Learned estimates of DFT results (not calculations).

ML-r2SCAN+rVV10 gives the Ta(110)/C-ended W2C(110) (ζ-Fe2N structure) interface (remark: this method failed a lab check) a contact angle of 53 degrees.
ML-r2SCAN+rVV10 gives the K(110)/NaCl(110) (rock salt structure) interface (remark: this method failed a lab check) a contact angle of 38 degrees.
ML-r2SCAN+rVV10 gives the Sb(0001)/Na2O(110) (antifluorite structure) interface (remark: this method failed a lab check) a contact angle of 37 degrees.
ML-r2SCAN+rVV10 gives the CuAu(101)/ZrO2(110) (polar orthorhombic hafnia structure) interface (remark: this method failed a lab check) a contact angle of 99 degrees.
ML-r2SCAN+rVV10 gives Tl(0001) on ZrSiO4(101) (zircon structure) (remark: this method failed a lab check) a contact angle of 59 degrees.
ML-r2SCAN+rVV10 gives the Sr(111)/TaSi2(11−21) (C40 structure) interface (remark: this method failed a lab check) a contact angle of 0 degrees.
ML-r2SCAN+rVV10 gives Ir(001) on Zr-ended ZrB2(0001) (aluminium diboride structure) (remark: this method failed a lab check) a contact angle of 29 degrees.
ML-r2SCAN+rVV10 predicts that the Mo(110)/AlN(11−20) (wurtzite structure) interface (remark: this method failed a lab check) has a contact angle of 103 degrees.
ML-r2SCAN+rVV10 predicts that the Ir(111)/Sr2TiO4(001) (K2NiF4 structure) interface (remark: this method failed a lab check) has a contact angle of 129 degrees.
ML-r2SCAN+rVV10 predicts that Ru(0001) on Mo-ended Mo3Si(110) (A15 structure) (remark: this method failed a lab check) has a contact angle of 57 degrees.
ML-r2SCAN+rVV10 predicts that Pb(111) on CaWO4(001) (scheelite structure) (remark: this method failed a lab check) has a contact angle of 109 degrees.
ML-r2SCAN+rVV10 predicts that the Ce(111)/Ti2N(101) (anti-rutile structure) interface (remark: this method failed a lab check) has a contact angle of 4 degrees.
ML-r2SCAN+rVV10 predicts that the Re(0001)/Ta2C(01−12) (anti-CdI2 structure) interface (remark: this method failed a lab check) has a contact angle of 71 degrees.
ML-r2SCAN+rVV10 predicts that the W(110)/NbN(001) (rock salt structure) interface (remark: this method failed a lab check) has a contact angle of 97 degrees.
ML-r2SCAN+rVV10 predicts that the Li(110)/PtCoO2(11−20) (delafossite structure) interface (remark: this method failed a lab check) has a contact angle of 0 degrees.
ML-r2SCAN+rVV10 predicts that the Co(0001)/Al-ended Ta2AlC(0001) (211 MAX structure) interface (remark: this method failed a lab check) has a contact angle of 52 degrees.
ML-r2SCAN+rVV10 gives the Cd(0001)/TiSi2(001) (C54 structure) interface (remark: this method failed a lab check) a contact angle of 0 degrees.
ML-r2SCAN+rVV10 predicts that the Au(111)/Ca-ended CaZrO3(010) (orthorhombic perovskite structure) interface (remark: this method failed a lab check) has a contact angle of 108 degrees.
ML-r2SCAN+rVV10 gives Cu3Au(111) on WO3(010) (monoclinic tungsten trioxide structure) (remark: this method failed a lab check) a contact angle of 126 degrees.
ML-r2SCAN+rVV10 predicts that Ta(110) on MgWO4(010) (wolframite structure) (remark: this method failed a lab check) has a contact angle of 115 degrees.
ML-r2SCAN+rVV10 gives the In(101)/Mo-ended Mo3Si(110) (A15 structure) interface (remark: this method failed a lab check) a contact angle of 0 degrees.
ML-r2SCAN+rVV10 gives the K(110)/CaSnO3(001) (orthorhombic perovskite structure) interface (remark: this method failed a lab check) a contact angle of 0 degrees.
ML-r2SCAN+rVV10 predicts that the Ir(111)/TaB(111) (CrB structure) interface (remark: this method failed a lab check) has a contact angle of 36 degrees.
ML-r2SCAN+rVV10 predicts that the Sn(100)/LiTaO3(10−10) (lithium niobate structure) interface (remark: this method failed a lab check) has a contact angle of 105 degrees.